Machine-learning estimates, not calculations

With surrogate HSE06, we obtain for the complex formed by O-site As and Si-site Sn (AsO–SnSi) in sinoite (disilicon dinitride oxide) a pairing energy ((As_O-Sn_Si)[3+] formed from As_O[2+] + Sn_Si[0] + h⁺, > 0 is attractive) of 1.3 eV. Calculations on the complex formed by O-site N and O-site Se (NO–SeO) in β-gallium oxide with ML-HSE06 yield a pairing energy ((N_O-Se_O)[4+] formed from N_O[2+] + Se_O[2+], > 0 is attractive) of 0.12 eV. With ML-predicted HSE06, we obtain for the complex formed by a C vacancy defect and Co in an interstitial position (v_C–Coᵢ) in 4H-silicon carbide a pairing energy (neutral pair from neutral constituents, > 0 is attractive) of 3.09 eV. Calculations on the complex formed by Zn-site In and Zn-site Nb (InZn–NbZn) in zincite (zinc oxide) with ML-estimated HSE06 yield a pairing energy ((In_Zn-Nb_Zn)[4+] formed from In_Zn[+] + Nb_Zn[3+], > 0 is attractive) of -1.28 eV. Calculations on Al on La's site next to interstitial Be in hexagonal La2O3 in P-3m1 with surrogate HSE06 yield a pairing energy (neutral pair from neutral constituents, > 0 is attractive) of 0.58 eV. Calculations on B on Ga's site next to Te on N's site in wurtzite GaN in P63mc with ML-estimated HSE06 yield a pairing energy (n-type limit, E_F = E_c, > 0 is attractive) of 1.21 eV. Calculations on Sc on Hf's site next to interstitial Co in monoclinic HfO2 in P21/c with ML-estimated HSE06 yield a pairing energy ((Sc_Hf-Coᵢ)[0] formed from Sc_Hf[-] + Coᵢ[+], > 0 is attractive) of 0.48 eV. Calculations on Re on Ga's site next to Te on Sb's site in zinc-blende GaSb in F-43m with ML-predicted HSE06 yield a pairing energy (p-type limit, E_F = E_v, > 0 is attractive) of -0.12 eV. With ML-HSE06, we obtain for the complex formed by Be-site Li and Be-site Ta (LiBe–TaBe) in wurtzite beryllium oxide a pairing energy ((Li_Be-Ta_Be)[0] formed from Li_Be[-] + Ta_Be[+], > 0 is attractive) of 0.83 eV. With estimated HSE06, we obtain for the complex formed by a substitutional S atom and F in an interstitial position (S_C–Fᵢ) in cubic diamond (carbon) a pairing energy (n-type limit, E_F = E_c, > 0 is attractive) of 0.94 eV. Calculations on the complex formed by Ti-site In and Ti-site Si (InTi–SiTi) in rutile (titanium dioxide) with ML-estimated HSE06 yield a pairing energy ((In_Ti-Si_Ti)[+] formed from In_Ti[0] + Si_Ti[+], > 0 is attractive) of 0.34 eV. With surrogate HSE06, we obtain for the complex formed by Ga-site Li and Ga-site Y (LiGa–YGa) in ZB gallium arsenide a pairing energy ((Li_Ga-Y_Ga)[2-] formed from Li_Ga[2-] + Y_Ga[0], > 0 is attractive) of 0.06 eV. With ML-predicted HSE06, we obtain for the complex formed by N-site Ga and Al-site Sc (GaN–ScAl) in wurtzite aluminum nitride a pairing energy ((Ga_N-Sc_Al)[0] formed from Ga_N[0] + Sc_Al[0], > 0 is attractive) of 0.28 eV. With surrogate HSE06, we obtain for the complex formed by Y-site Mg and an O vacancy defect (MgY–VO) in C-type yttrium oxide a pairing energy (neutral pair from neutral constituents, > 0 is attractive) of 3.91 eV. With estimated HSE06, we obtain for the complex formed by a Zn vacancy defect and vanadium in an interstitial position in zinc blende ZnTe a pairing energy (neutral pair from neutral constituents, > 0 is attractive) of 3.35 eV. With ML-HSE06, we obtain for the complex formed by a substitutional Zn atom and Fe in an interstitial position (Zn_Si–Feᵢ) in silicon-I a pairing energy (n-type limit, E_F = E_c, > 0 is attractive) of 0.88 eV. Calculations on the complex formed by antisite La on the Al sublattice and an Al vacancy defect (LaAl–VAl) in rhombohedral perovskite lanthanum aluminate with estimated HSE06 yield a pairing energy (neutral pair from neutral constituents, > 0 is attractive) of 0.91 eV. Calculations on the complex formed by In-site Sr and Na in an interstitial position (Sr_In–Naᵢ) in bixbyite indium oxide with ML-HSE06 yield a pairing energy ((Sr_In-Naᵢ)[+] formed from Sr_In[0] + Naᵢ[+], > 0 is attractive) of 0.25 eV. Calculations on the complex formed by P-site Cl and P-site Ga (ClP–GaP) in zinc blende indium phosphide with surrogate HSE06 yield a pairing energy ((Cl_P-Ga_P)[3+] formed from Cl_P[2+] + Ga_P[+], > 0 is attractive) of -0.18 eV. Calculations on the complex formed by Ga-site Cu and In-site Sn (CuGa–SnIn) in CuAu-I ordered In₀.₅Ga₀.₅As in P4̄m2 (an ordered alloy) with surrogate HSE06 yield a pairing energy ((Cu_Ga-Sn_In)[0] formed from Cu_Ga[-] + Sn_In[+], > 0 is attractive) of 0.34 eV. Calculations on the complex formed by Zr-site Ca and Hf-site Ge (CaZr–GeHf) in ordered Hf₀.₅Zr₀.₅O₂ in Pc (an ordered alloy) with ML-estimated HSE06 yield a pairing energy (neutral pair from neutral constituents, > 0 is attractive) of 0.82 eV. Calculations on the complex formed by a substitutional Se atom and Li in an interstitial position (Se_Ge–Liᵢ) in α-germanium with ML-estimated HSE06 yield a pairing energy ((Se_Ge-Liᵢ)[+] formed from Se_Ge[2+] + Liᵢ[+] + 2 e⁻, > 0 is attractive) of 0.16 eV. Calculations on Mg on Ge's site next to P on Ge's site in alpha-quartz GeO2 in P3121 with ML-estimated HSE06 yield a pairing energy ((Mg_Ge-P_Ge)[+] formed from Mg_Ge[0] + P_Ge[+], > 0 is attractive) of 0.92 eV. Calculations on Cu on W's site next to interstitial K in 2H-WSe2 in P63/mmc with ML-estimated HSE06 yield a pairing energy ((Cu_W-Kᵢ)[0] formed from Cu_W[-] + Kᵢ[+], > 0 is attractive) of 0.66 eV.